{"compound": "BaSc2S4", "space_group": "Pnma", "method": "ML-r2SCAN", "longitudinal speed of sound [km s⁻¹]": 5.8}
{"compound": "NaAl2O2(PO4)", "space_group": "C2/c", "method": "ML-r2SCAN", "e⁻ polaron eff. mass [m_0]": 0.8}
{"compound": "MgMn2Pd9", "space_group": "P4/mmm", "method": "ML-r2SCAN", "absorptive part of the interband relative permittivity at 5 eV": 5.4}
{"compound": "TaRu6", "space_group": "R-3", "method": "ML-r2SCAN", "unscreened free-carrier plasma energy ħω_p [eV]": 5.6}
{"compound": "Mg2Ti5CrO14", "space_group": "Cmc21", "method": "ML-r²SCANh", "energetic preference for ferromagnetism over the lowest-lying alternative ordering [meV per magnetic atom]": 0}
{"compound": "In3Ga3BiAuSe12", "space_group": "P42/m", "method": "ML-r²SCAN+rVV10", "energy separation ΔE to the next valence band [eV]": 0.01}
{"compound": "SrHBr", "space_group": "P4/nmm", "method": "ML-r²SCAN with spin–orbit coupling", "linear-in-k valence-band spin-splitting parameter [eV Å]": 0.000}
{"compound": "Ra2(HF2)(PF6)F2", "space_group": "P-1", "method": "ML-r²SCAN with spin–orbit coupling", "r2SCAN band gap with spin-orbit coupling [eV]": 7.5}
{"compound": "CaRuGa3", "space_group": "Cmcm", "method": "ML-r2SCAN", "ρ [g/cm³]": 6.3}
{"compound": "La2NiCuZn", "space_group": "P21/m", "method": "ML-r2SCAN", "smallest intraband plasma frequency [eV]": 2.4}
{"compound": "Cu6Sc5Si", "space_group": "Cmmm", "method": "ML-r2SCAN", "unscreened free-carrier plasma energy ħω_p [eV]": 3.4}
{"compound": "Hf4AgAuN2", "space_group": "Amm2", "method": "ML-r2SCAN", "DOS at E_F with SOC [per eV per atom]": 0.27}
{"compound": "NaAgSb2Cl8", "space_group": "P-1", "method": "ML-r²SCAN+rVV10", "highest phonon frequency ω_max [cm⁻¹]": 307}
{"compound": "CaSnS2", "space_group": "P21/m", "method": "ML-r²SCAN+rVV10", "predicted volume deformation potential of the minimum direct band gap [eV]": 2.0}
{"compound": "Nd2Zn3Ga9AuO3", "space_group": "Cm", "method": "ML-r2SCAN", "spectral reflectance R(λ) at 450 nm [%]": 59}
{"compound": "LaTi2Pd", "space_group": "P4/mmm", "method": "ML-r2SCAN", "smallest intraband plasma frequency [eV]": 2.7}
{"compound": "CsCl(110) on In2Se3(10-10)", "method": "ML-r²SCAN+rVV10 with HSE06 band edges", "conduction-band offset (film minus the substrate) [eV]": 2.8}
{"compound": "La2Pt4Sn3", "space_group": "Cmce", "method": "ML-r2SCAN", "minimum unscreened ħω_p over polarizations [eV]": 2.7}
{"compound": "AgInO2", "space_group": "R-3m", "method": "ML-r2SCAN", "highest phonon frequency ω_max [cm⁻¹]": 645}
{"compound": "Ni5Pt2Pb", "space_group": "I4/mcm", "method": "ML-r2SCAN", "absolute spin polarisation at the Fermi level [%]": 61}
{"compound": "Nb2Pd8Pt", "space_group": "C2/m", "method": "ML-r2SCAN", "opaque-surface solar absorptance α_sol [%]": 37}
{"compound": "BaIrCoBi2", "space_group": "P21/m", "method": "ML-r²SCAN+rVV10", "absorption cross section per unit volume of a small sphere in water from 400 to 700 nm [μm²/μm³]": 20}
{"compound": "Sc11Ta3O24", "space_group": "P1", "method": "ML-r2SCAN", "position of the strongest infrared absorption band [cm⁻¹]": 342}
{"compound": "Ba3Ce9VO22", "space_group": "P-1", "method": "ML-r²SCAN+U", "n-type DOS effective mass [m_0]": 23}
{"compound": "ordered CsRbTe0.5S0.5(120) slab", "space_group": "Pmc21", "system": "from the bulk band edges", "method": "ML-HSE06", "conduction band minimum below the vacuum level [eV]": 0.6}
{"compound": "NaCa3YTiO16", "space_group": "P4/nmm", "method": "ML-GW (G0W0@r²SCAN)", "predicted spin-orbit-corrected direct band-gap energy [eV]": 5.2}
{"compound": "HfNb2O7", "space_group": "Ima2", "system": "at 300 kelvin", "method": "ML-r²SCAN+rVV10", "90% quantile of the κ_L-weighted phonon frequency distribution [cm⁻¹]": 311}
{"compound": "ScPtSbCu", "space_group": "Cmc21", "method": "ML-r2SCAN", "λ × ρ_0 [×10⁻¹⁶ Ω m²]": 22}
{"compound": "CaHfPd2", "space_group": "P4/mmm", "method": "ML-r2SCAN", "visible light transmittance of a 10 nm film [%]": 45}
{"compound": "MgLiRh4Si2", "space_group": "P4/mmm", "method": "ML-r2SCAN", "C33 [GPa]": 329}
{"compound": "CoGeSeO6", "space_group": "P-31c", "system": "at 300 K", "method": "ML-r²SCAN+U", "50% quantile of the κ_L-weighted phonon frequency distribution [cm⁻¹]": 89}
{"compound": "Sr6RhPd", "space_group": "Amm2", "method": "ML-r2SCAN", "minimum unscreened ħω_p over polarizations [eV]": 2.2}